# ML estimates for known or invented materials

When a CuGa2/InAlAs2(001) Schottky junction is calculated with ML-r2SCAN with HSE06 band edges (remark: this method failed a lab check), the n-type SBH is 0.64 eV.